# Neural-network predictions (not first-principles results)

Q: What does ML-DFT (r2SCAN) give for In2Sc2CN2 (I4/mmm, tetragonal)?
A: The absorption cross section per unit volume of a small sphere in water from 400 to 700 nm is 16.2 μm²/μm³.

Q: What does ML-DFT (r2SCAN) give for SrCa2V2Se8 (R-3) (at 300 K)?
A: The thermal diffusivity α (lattice only) is 0.363 mm²/s.